# Machine-learning estimates for known or invented materials (not simulated directly)

Compound; Space group; Functional; CIELAB lightness
cubic V2RhAl3Ga2; No. 224; ML-r²SCAN; 74.7
hexagonal MgAl4Ni4B11; No. 191; ML-r²SCAN; 72.4
monoclinic IrIn2; No. 12; ML-r²SCAN; 74.5
rhombohedral WCr2Rh9; No. 160; ML-r²SCAN; 86.2